# Predictions of a model fitted to DFT for materials that may not exist (not simulated directly)

Sm3Mg2Al intermetallic [P-3m1], (11-21) face; ML-r2SCAN; surface energy: 1.11 J/m²
amorphous Ge53Si27In20 oxide; ML-r²SCAN+rVV10 (remark: a learned potential made the glass); density: 3.95 g/cm³